# Predictions of a model fitted to DFT

* ordered Sb2Te1.5Se1.5(20-1) (space group Cm): ML-DFT-r2SCAN ionization energy 5.00 eV